Machine-learning estimates, not calculations

Q: What does ML-predicted r2SCAN+rVV10 give for P41212 MgAs4(100) on Pm-3m TlCl(100)?
A: The work of separation (WoS) is 0.3 J/m².

Q: What does ML-predicted r2SCAN+rVV10 give for Fm-3m K2Te(110) on Pnma LaYO3(100)?
A: The work of separation (WoS) is 0.9 J/m².

Task: estimate the ML-predicted r2SCAN+rVV10 result for hexagonal TaS2(0001) grown on AlB2-type ThNi2(10-10).
Answer: work of separation (WoS) 2.6 J/m²

Task: estimate the ML-predicted r2SCAN+rVV10 result for Pnma Co2Si(100) on Cmcm FeAl6(111).
Answer: work of separation (WoS) 4.5 J/m²